Output of a DFT surrogate for known or invented materials (not calculations).

[ML-r2SCAN+rVV10] glassy Sn0.47Zn0.27Ga0.26O1.6 (remark: a learned potential made the glass): formation energy per atom (E_form) = -1.78 eV per atom
[ML-r2SCAN+rVV10] amorphous In60Zn16Ga13Ge11 oxide (remark: a learned potential made the glass): formation energy per atom (E_form) = -1.78 eV per atom
[ML-r2SCAN+rVV10] glassy Si0.58Ge0.17P0.14B0.11O2.015 (remark: a learned potential made the glass): formation energy per atom (E_form) = -2.60 eV per atom
[ML-r2SCAN+rVV10] amorphous Si69P12Zr10Na9 oxide (remark: a learned potential made the glass): formation energy per atom (E_form) = -2.92 eV per atom
[ML-r²SCAN] glassy Hf6Si59Zr35 (remark: a learned potential made the glass): formation energy per atom (E_form) = -0.51 eV per atom
[ML-r2SCAN+rVV10] amorphous Ni69Li31 oxide (remark: a learned potential made the glass): formation energy per atom (E_form) = -1.50 eV per atom
[ML-r²SCAN] melt-quenched amorphous B37Ti63 (remark: a learned potential made the glass): formation energy per atom (E_form) = -0.37 eV per atom
[ML-r2SCAN+rVV10] glassy Si0.82P0.08Y0.05B0.05O1.99 (remark: a learned potential made the glass): formation energy per atom (E_form) = -2.93 eV per atom
[ML-r2SCAN+rVV10] glassy B–C–H (56 at.% B, 18 at.% C and 26 at.% H, density 1.921 g/cm³) (remark: a learned potential made the glass): formation energy per atom (E_form) = 0.18 eV per atom
[ML-r2SCAN+rVV10] amorphous Si67Mo16Ca17 oxide (remark: a learned potential made the glass): formation energy per atom (E_form) = -2.92 eV per atom
[ML-r2SCAN+rVV10] glassy Si0.53Bi0.4B0.07O1.765 (remark: a learned potential made the glass): formation energy per atom (E_form) = -2.33 eV per atom
[ML-r2SCAN+rVV10] glassy Ta0.47Te0.46Ti0.07O2.235 (remark: a learned potential made the glass): formation energy per atom (E_form) = -2.22 eV per atom
[ML-r2SCAN+rVV10] glassy S0.6As0.3Te0.1 (remark: a learned potential made the glass): formation energy per atom (E_form) = 0.00 eV per atom
[ML-r²SCAN] glassy P9Si68Ta23 (remark: a learned potential made the glass): formation energy per atom (E_form) = 0.04 eV per atom
[ML-r2SCAN+rVV10] glassy Si0.32Hf0.27W0.21Zr0.2O2.21 (remark: a learned potential made the glass): formation energy per atom (E_form) = -3.04 eV per atom
[ML-r2SCAN+rVV10] amorphous Lu66Sr19Al15 oxynitride with 39% N (remark: a learned potential made the glass): formation energy per atom (E_form) = -2.68 eV per atom